# Learned estimates of DFT results for possibly hypothetical materials

When Na3SmYBiSe6 (space group P-1) is calculated with ML-r2SCAN, the high-frequency dielectric constant is 6.42.
When KAgAl$_2$Cl$_8$ (space group R$\bar{3}$) is calculated with ML-HSE06, the high-frequency dielectric constant is 2.64.
We ran ML-PBE0 on RbZrF$_5$ (space group P2$_1$/c) and found that its high-frequency dielectric constant is 2.15.
When zirconium oxydifluoride (space group Pca2$_1$) is calculated with ML-r2SCAN and r2SCAN+rVV10, the high-frequency dielectric constant is 3.45.
We ran ML-r2SCAN on Sc$_{10}$AsNb$_9$O$_{40}$ (space group P2) and found that its ε$_∞$ (r2SCAN) is 4.97.
When lanthanum gallium garnet (space group I$\bar{4}$3m) is calculated with ML-HSE06, the high-frequency dielectric constant is 3.56.
When TiTeO$_4$ (space group Pna2$_1$) is calculated with ML-r2SCAN, the ε$_∞$ (r2SCAN) is 5.82.
When Ho$_2$Cu(TeO$_3$)$_4$ (space group P1) is calculated with ML-HSE06, the high-frequency dielectric constant is 3.74.
We ran ML-HSE06 on RbCa(BH$_4$)$_3$ (space group Pna2$_1$) and found that its high-frequency dielectric constant is 2.40.
When Ca2AgSbS4 (space group Fmm2) is calculated with ML-HSEsol, the high-frequency dielectric constant is 7.49.
When BaAl$_2$Se$_4$ (space group Cccm) is calculated with ML-r2SCAN, the ε$_∞$ (r2SCAN) is 4.70.
We ran ML-r2SCANh on AgGaSiS$_4$ (space group I$\bar{4}$) and found that its high-frequency dielectric constant is 5.20.
When K$_4$Ba$_2$Ca$_6$La$_3$BiO$_{20}$ (space group Immm) is calculated with ML-HSE06, the high-frequency dielectric constant is 3.51.
We ran ML-r2SCAN on CaCuP$_2$O$_7$ (space group P2$_1$/c) and found that its high-frequency dielectric constant is 3.08.
When Rb$_2$VOF$_5$ (space group Imm2) is calculated with ML-HSE06, the high-frequency dielectric constant is 2.12.
We ran ML-HSE06 on Sr$_2$NiSeO$_6$ (space group I4/m) and found that its high-frequency dielectric constant is 4.00.